Neither calculated nor measured, every value below is a machine-learned model's estimate of what the named method would find. Some random noise has been added.

Within surrogate HSE06, the overall binding energy for a vacancy decorated with one Al and two Se on adjacent substitutional sites in Si (remark: all defects neutral) comes to 6.7 eV.
We consider the In_Si substitutional defect and an interstitial O atom in adjacent positions in the SiGe (F-43m) lattice, for which the surrogate HSE06 binding energy (drop in energy from two distant neutral defects to one neutral pair) is 0.5 eV.
Result for a pair of adjacent defects in Si comprising the S_i defect and substitutional In on the Si site (remark: all defects neutral), surrogate HSE06 level, pairwise binding energy: about 0.7 eV.
In this work, the association energy (energy released on pairing, with all species neutral) for a single Na atom replacing Si in the first coordination shell of the Ag interstitial in SiGe, ordered as zinc blende (the real alloy is random) at the surrogate HSE06 level is 2.87 eV.
In this work, the neutral binding energy (referenced to the two isolated neutral defects, positive if pairing is favoured) for a complex of one Ti atom in an interstitial position and an interstitial Ta atom at nearest-neighbour separation in silicon at the surrogate HSE06 level is 0.9 eV.
We report the surrogate HSE06 overall binding energy for a vacant site bordered by one Si and one C in substitutional positions in Ge (remark: all defects neutral) as -0.5 eV.
